Approximate values: calculated results with some random noise added.

In the case of F on O's site next to N on O's site in Si2N2O (Cmc21) (remark: F_O–N_O(-2) has rearranged away from the named sites), the E_b ((F_O-N_O)′′ from F_O′ + N_O′, energy released on pairing) from approximate HSE06 is about -0.24 eV.
We report the approximate HSE06 migration barrier for 3D diffusion for magnesium interstitial migration in Al₂O₃ (#167, corundum, q = +2) as about 3.2 eV.
System: Ge migration by the interstitial mechanism in TiO2 (P42/mnm, rutile, charge +4) (remark: The test that the top is a first-order saddle didn't settle); functional: approximate r2SCAN; three-dimensional diffusion barrier (upper limit): 1.45 eV.
With approximate r2SCAN, the energy of segregation to the interface from within Si₀.₂₅Ge₀.₇₅ for Cl as an interstitial at the interface of Ge on Si0.25Ge0.75(001) (0.79×10¹⁴ per cm²) (remark: another sort of site lies lower; the alloy is an ordered stand-in) is 0.1 eV.
Based on approximate HSE06 (VASP, unrelaxed, k points: 2), the ΔSBH for electrons for substitutional P on Si site 9 (6 Ti and 3 Si neighbors) in the film of the amorphous Ti₀.₅₀Si₀.₅₀/Si contact (sample 1) is estimated at -0.06 eV.
As for the interface of GaAs on Ge(001), the valence band offset ΔE_v (positive if lower in Ge) with approximate HSE06 comes out at about -0.7 eV.
With approximate HSE06+SOC, the valence band offset ΔE_v (positive if lower in ZnS₀.₁₈₇₅Te₀.₈₁₂₅) for the junction between InP and ZnTe₀.₈₁₂₅S₀.₁₈₇₅ on InP(110) is about 0.0 eV.
Modelling an interstitial Cu atom at the Si₀.₇₅Ge₀.₂₅-on-Si(110) interface (1.19×10¹⁴ per cm²) (remark: the alloy is an ordered stand-in) with approximate HSE06, one finds that the energy of segregation to the interface from within Si₀.₇₅Ge₀.₂₅ is about -0.07 eV.
Within approximate HSE06+SOC, the valence band offset ΔE_v (positive if lower in GaAs) for In0.375Al0.4375Ga0.1875P/GaAs on GaAs(110) comes to -0.6 eV.
With approximate r²SCAN (VASP, relaxed), the ΔSBH for electrons for substitutional P on Si site 3 (2 Ti, 2 Ge and 2 Si neighbors) in plane 1 of the amorphous Ti₀.₃₃(Si,Ge)0.67/Si₀.₅Ge₀.₅ interface (sample 4) is about -0.1 eV.
Estimated E_b ((Ge_Si-V_O)′′ from Ge_Si′ + V_O′, energy released on pairing) for the V_O-Ge_Si associate in low quartz (SiO₂) (remark: the host may rearrange around Ge_Si–v_O(-2)) (approximate PBE0): about 2.13 eV.
With approximate r2SCAN, the metastable acceptor ionization energy (-/0) for the Fᵢ-La_Zr associate in monoclinic ZrO₂ (remark: the host may rearrange around La_Zr–F_i(0)) is about 1.92 eV.
Here the ΔSBH for electrons for substitutional As on Si site 1 (2 Ge and 2 Si neighbors) in layer 1 of the a-Ti₀.₃₃(Si,Ge)0.67/Si₀.₅Ge₀.₅ interface (sample 2) is given by approximate HSE06 (VASP, unrelaxed) as about -0.29 eV.
For the MgBr₂/MoS₂ vdW heterojunction (remark: this method failed a lab check: barrier for holes), the valence band offset ΔE_v (positive if lower in MgBr₂) expected from approximate r²SCAN+rVV10 with HSE06 band edges is 1.83 eV.
For a system consisting of the S_Si-In_Si associate in diamond cubic Si (#227), the approximate HSE06 E_b (neutral defects, energy released on pairing) is 2.00 eV.
